Within ML-DFT (r2SCAN), the (10-11) surface of MgW6O12 (space group R-3) is found to have a specific surface energy of 1.3 J m-2. amorphous La67Al33 oxide was studied in ML-DFT (r2SCAN) (remark: a learned potential made the glass), where its dielectric constant κ (static) equals 21. Within ML-r2SCAN+rVV10, a-Si0.46Al0.31B0.18Zn0.05O1.7 (remark: a learned potential made the glass) is found to have a density (d) of 2.5 g/cm³. Al(111) on Ca-ended CaTiO3(010) (orthorhombic perovskite structure) was studied in ML-r2SCAN+rVV10 (remark: this method failed a lab check), where its W_sep equals 1.1 J m-2. the 1L-WSe2/amorphous Al0.7Zr0.3O1.2N0.3 interface was studied in ML-r2SCAN with hybrid band edges (remark: a learned potential made the glass; this method failed a lab check), where its electron tunneling barrier equals 1.2 eV. Within ML-DFT (r2SCAN), a ZrH/SiGe (110) stack is found to have an interfacial energy γ of -0.2 J m-2. Within an ML model of a dielectric-dependent hybrid with spin–orbit coupling, the NaNbO3–PbHf0.25Sn0.75O3 heterointerface on LaInO3(001) (remark: this method failed a lab check) is found to have a CBO (PbHf0.25Sn0.75O3 relative to NaNbO3) of 0.9 eV. Mg(0001) on LiNbO3(11−20) (lithium niobate structure) was studied in ML-r2SCAN+rVV10 with HSE06 band edges, where its Schottky barrier to the conduction band equals 0.5 eV. Within ML-r2SCAN+rVV10, a-O0.58B0.42 (mass density 1.766 g cm⁻³) (remark: a learned potential made the glass) is found to have a modulus of elasticity in tension of 35 GPa. the Pr2O2S (01-11)/BaTi2O5 (10-1) interface was studied in ML-r2SCAN+rVV10 with HSE06 band edges (remark: 4f levels left out), where its VBO (Pr2O2S relative to BaTi2O5) equals 0.8 eV. YbPtInGa (space group Cmc21, No. 36) was studied in ML-DFT (r2SCAN), where its heat of formation equals -0.9 eV per atom. Ca2BeNi3 (space group P6/mmm) was studied in ML-DFT (r2SCAN), where its bulk elastic modulus equals 78 GPa. the BaSrScTaO6(111) surface (space group F-43m, No. 216) was studied in ML-DFT (r2SCAN), where its specific surface energy equals 1.7 J m-2. A N dopant on a Te site in K2CuAgBi4Te8 (space group C2/c, No. 15) was studied in ML-r2SCAN with HSE06 band edges (remark: further charges may be stable), where its charge-state transition level (0/-) referenced to the VBM equals 0.0 eV. Zn4Ga3AlB4S16 (space group P-4, No. 81) was studied in ML-DFT (r2SCAN), where its G-modulus equals 42 GPa. Within ML-r2SCAN+rVV10 with HSE06 band edges, V2GaC (0001) on a Sb2Se3 (100) substrate (remark: this method failed a lab check) is found to have a Schottky barrier to the conduction band of 0.7 eV. Ti2TaMo3 (space group Cmmm) was studied in ML-DFT (r2SCAN), where its predicted energy gap equals 0.0 eV. Within ML-DFT (r2SCAN), Au2V2O7 (space group P-1, No. 2) is found to have a static k value of 12. Within ML-r2SCAN+rVV10 with HSE06 band edges, the hexagonal BN (0001)/PtS (112) interface is found to have a VBO (BN relative to PtS) of -1.2 eV. Within ML-hybrid DFT (HSE06), PtAs2 (space group C2/c, No. 15) is found to have a predicted energy gap of 0.7 eV. Within ML-r2SCAN+U, the Cr2Si4O11(20-1) surface (space group C2/m, No. 12) (from the bulk band edges) is found to have an IP of 7.1 eV. Within ML-hybrid DFT (HSE06), Ga2GeTe4 (space group I4, No. 79) is found to have a predicted energy gap of 1.2 eV. Lu6PtI10 (space group P-1, No. 2) was studied in ML-r2SCAN+rVV10, where its predicted energy gap equals 0.8 eV. Within ML-r2SCAN+rVV10, the Ag2MgTe2(010) surface (space group Ibam, No. 72) is found to have an IP of 5.3 eV.